Values estimated by a neural network for known or invented materials

With ML-r2SCAN+rVV10 with HSE06 band edges, we obtain for the Ca_Rb defect in Pa1 Rb2 S6 Y2 (C2/m, no. 12) (remark: further charges may be stable) a transition level ε(0/-) measured from the VBM of 2.39 eV.

With ML-r2SCAN+rVV10, we obtain for amorphous B65Si35 at 2.282 g/cm³ (remark: a learned potential made the glass) an elastic modulus of 179 GPa.

Calculations on R-3 NaBiO3(0001) on P63/mmc MoSe2(0001) with ML-r2SCAN+rVV10 (remark: this method failed a lab check) yield a W_sep of 0.29 J/m2.

With ML-HSE06, we obtain for Ag1 Lu1 S3 Sr1 (Cmcm, no. 63) an electronic contribution to the dielectric constant of 5.65.

With ML-r2SCAN with HSE06 band edges, we obtain for MgIn/zinc oxide (0001) (remark: this method failed a lab check) a Φ_Bn of -0.26 eV.

With ML-r2SCAN, we obtain for C4 Hf3 Zr1 (P-62m, no. 189) a plasma frequency ω_p of 3.07 eV.

With ML-r2SCAN, we obtain for O6 Rb2 Rh1 Sc1 (P21/c, no. 14) a predicted bandgap energy of 0.00 eV.

Calculations on Be5 S1 Te4 (Imm2, no. 44) with ML-r2SCAN yield an optical dielectric constant calculated with r2SCAN of 6.53.